Estimates, from a fitted model

Hi all, just a reminder that the ML-estimated bandgap of NaAlH2C0.25Si0.75O5 (Imma) is 6.38 eV.

Hi all, just a reminder that the ML-estimated bandgap of TaH4N3 is 4.11 eV.

Hi all, just a reminder that the ML-estimated bandgap of Sc0.9Fe0.1NbPb2O6 is 2.49 eV.

Hi all, just a reminder that the ML-estimated bandgap of Ba2AlSbSe5 is 1.97 eV.

Hi all, just a reminder that the ML-estimated bandgap of Sr0.9La0.1Ti0.9Fe0.1O3 is 2.61 eV.

Hi all, just a reminder that the ML-estimated bandgap of Ge0.98Hf0.02O2 is 4.94 eV.

Hi all, just a reminder that the ML-estimated bandgap of TiMo2.1W0.9O8 is 1.40 eV.

Hi all, just a reminder that the ML-estimated bandgap of IrAsO4 is 2.75 eV.